Learned estimates of DFT results for real and hypothetical materials (not first-principles results).

Calculations on Ag₈In₃O₆ (P3̄, trigonal) with ML-r2SCAN yield a bulk modulus of 111 GPa.